Approximate values from a learned model for real and hypothetical materials (not calculations):

When Li2Ag2ThSe4 (#12) is calculated with ML-r²SCAN+rVV10, the formation energy from the elements is -1.18 eV atom⁻¹.

When the (0001) face of BaGeMoO6 (#149) is calculated with ML-r2SCAN, the surface energy is 0.67 J/m^2.

We ran ML-r²SCAN+rVV10 on a learned potential's paths on Cu vacancy migration in Cu4HfS4 (#121) (ion charge: 3, path: the easiest) and found that its migration barrier E_m is 0.71 eV.

When a-(Sc2O3)0.37(ZrO2)0.63 is calculated with ML-r²SCAN with HSE06's shift (remark: a learned potential made the glass; this method failed a lab check), the estimated Tauc band gap is 5.20 eV.

We ran an ML model of the study of adsorption in HSE06 (starting from r²SCAN+rVV10's structures) on the (111) face of Sc4Zn (#43) and found that its O adsorption energy (HSE06) is -3.77 eV.

We ran ML-r²SCAN+rVV10 with HSE06 band edges on the Cd (0001)/bismite-structured Bi2O3 (−101) interface and found that its Schottky barrier height for electrons is 1.29 eV.

When K0.5Na0.5TaO3/SrZr0.75Ge0.25O3 on CaSnO3(001) is calculated with an ML model of a dielectric-dependent hybrid + spin-orbit coupling (remark: this method failed a lab check), the valence-band offset (K0.5Na0.5TaO3 minus SrZr0.75Ge0.25O3) is 0.16 eV.

We ran ML-r²SCAN with HSE06 band edges on substitutional Sb on the As site (Sb_As) in CuGa3As2Se2 (#115) (in the growth that favours it most) (remark: further charges may be stable) and found that its defect formation energy at mid-gap is 0.27 eV.